Please note that all values here are machine-learned estimates of the indicated method's results, not actual calculations or measurements. Some random noise has been added.

Checked the ML-r2SCAN dopant segregation energy for interstitial B at the interface that Si(001) forms with Pd (fcc) (remark: an idealized interface) and got -2.81 eV.
Here the incremental binding energy (separate cluster and interstitial minus the combined complex, all neutral) for an interstitial Ta atom held at the N4V cluster in Ge (Fd-3m) is given by ML-HSE06 as 3.6 eV.
For a layer of V(110) on a substrate of Ti5Si3(10-10) (Mn5Si3 structure) with N at a dose of 1.1e15 cm^-2 sandwiched between them (remark: not checked against measurements), the work of separation at the ML-r2SCAN level of theory is 3.4 J/m².
For the CuZn(110)-on-A-type sesquioxide-type La2O3(0001) interface carrying 4.3 atoms/nm² of B (remark: this method failed a lab check: a work of adhesion's change between two substrates), ML-r2SCAN+rVV10 gives the relaxed work of separation as 1.15 J/m².
At the ML-r2SCAN+rVV10 level, the relaxed film-substrate work of separation for a film of Cu(111) on BaO-ended BaZrO3(001) (cubic perovskite structure) with B at 0.15 monolayer coverage at the interface (remark: this method failed a lab check: a work of adhesion's change between two substrates) is 1.7 J/m².
System: the Ir(001)/corundum-type Ga2O3(11-20) junction incorporating 1.0e15 atoms/cm² of O (remark: not checked against measurements); functional: ML-r2SCAN; work of separation: about 0.3 J/m2.
For the interstitial detachment energy (cost of moving the added interstitial far from the cluster, all species neutral) for one Fe atom in an interstitial position added to a vacant site bordered by two Be in substitutional positions in silicon, the ML-HSE06 value is about 2.50 eV.
ML-HSE06 | rock-salt MgO with Cu occupying one Mg site sitting right next to an interstitial Fe atom | binding energy (neutral pair relative to its separate neutral parts, positive if bound) | 5.8 eV
Here the complex binding energy (sum of the two neutral formation energies minus that of the neutral pair) for a pair of adjacent defects in bulk 2H-MoS2 comprising the H interstitial and Te on the S sublattice is given by ML-HSE06 as about -0.02 eV.
Estimated neutral-pair binding energy (positive when the pair is more stable than its separate neutral parts) for a single Hf interstitial taken up by a vacant N site in wurtzite GaN (ML-HSE06): 1.62 eV.
As for Sn on a host lattice site where Yb3Si5 (AlB2 type with ordered vacancies) meets SiGe(001) (remark: an idealized interface), the energy of segregation (dopant at the optimal interface site minus dopant in the semiconductor) with ML-r2SCAN comes out at -0.1 eV.
In the ML-HSE06 description of the nearest-neighbour pair of Li at a site normally held by Ge and O at a site normally held by Si in SiGe, ordered as zinc blende (the real alloy is random) (remark: all defects neutral), the defect-pair binding energy is 2.76 eV.
Here the relaxed work of adhesion for the interface between RuAl(110) and MoC(10-10) (tungsten carbide structure) containing F impurities at 9.5e14 cm⁻² (remark: not checked against measurements) is given by ML-r2SCAN as about 0.0 J/m².
System: the Sn(100)/molybdenum disilicide-type WSi2(001) junction incorporating 5.8 atoms of N per square nanometre (remark: not checked against measurements); functional: ML-r2SCAN; relaxed work of adhesion: about 0.9 J/m2.
